Within ML-r2SCAN, a dilute Ag solute in platinum is found to have a heat of solution from its element of 0.06 eV.

Within ML-r²SCAN+rVV10 with HSE06 band edges, an Al(111) contact to 1L SnO (remark: this method failed a lab check) is found to have an electron barrier of 1.57 eV.